Estimates, from a fitted model

# ML-estimated Debye temperature θ_D [K]; ML-estimated thermal conductivity k [W/(m K)]; ML-estimated incompressibility [GPa]; ML-estimated coefficient of linear thermal expansion [ppm/°C]; ML-estimated highest phonon frequency [cm-1]
hexagonal strontium titanium ruthenium oxide (Sr3TiRu2O9) (No. 194), 429 2.0 170 10 743
In4Rh intermetallic, 209 14 73 16 206
aluminum iron carbide (AlFe3C), 495 9 190 10 647
Sn2Os2O7 (Fd-3m), 439 8 220 4.2 724
copper nickel selenide (CuNi2Se2), 257 12 90 15 262
Ca5Rh2P2O13, 480 2.6 120 10 1019
potassium phosphide (KP3), 234 2.6 14 29 605
Zr2Ni0.26Fe0.74, 249 8 100 11 216
Sr5HoRh intermetallic, 146 0.73 20 22 137
lanthanum rhodium sulfide (La2Rh3S2), 264 4.8 110 12 325
NdSi2Mo2C, 417 15 160 8 592
Mo4Gd2Ir3C3, 317 12 220 6.5 628
AgBi2 intermetallic, 131 14 56 19 121
barium magnesium copper arsenide (Ba3Mg3Cu6As8), 289 1.7 59 16 260
titanium beryllium oxide (TiBeO3), 774 10 190 9 908
LaMgAsO, 362 4.2 75 12 434
Cr0.7Ru0.3, 476 10 230 10 308
iridium ruthenium manganese germanide (IrRuMnGe), 308 8 230 10 261
Si4Pd, 463 19 130 10 433
lanthanum indium sulfide (LaInS3), 277 1.2 72 13 338
CBr3, 126 1.5 9 38 925
KAg6 intermetallic, 204 100 64 22 180
FeNiOP, 396 8 140 12 578
As2Cr (Pnnm), 432 6.6 120 11 321
lanthanum tin bromide (La6SnBr10), 168 0.71 28 22 207
Mn2.36Fe0.3Ir5Si2, 305 14 250 9 364
Sr3Fe2, 152 1.9 20 22 216
In2SSb, 187 12 52 13 252
In5.92Ga0.08S7 (P21/m), 226 1.0 45 15 317
HfCdNi4 intermetallic, 339 17 180 11 314
Y3KGeS7, 305 1.2 58 13 420